A fitted model's guesses for known or invented materials:

With ML-DFT-r2SCAN, we obtain for Cs2Zr(IO3)6 (R-3) a static dielectric constant ε<sub>0</sub> of 13.2. Calculations on Cu<sub>2</sub>S<sub>2</sub>Se<sub>2</sub>SiZn (C2) with ML-DFT-HSE06 yield an ion-clamped dielectric constant of 6.52.